Properties predicted by machine learning (not first-principles results):

melt-quenched amorphous Ge39Si13Se48 (at.%) by ML-r2SCAN+rVV10 (remark: a learned potential made the glass) -> elastic modulus 30.7 GPa
Cu2InGaS4 [I-42m], Ga vacancy, in the growth that favours it most by ML-r2SCAN with HSE06 band edges (remark: further charges may be stable) -> E_form (EF at midgap) 2.03 eV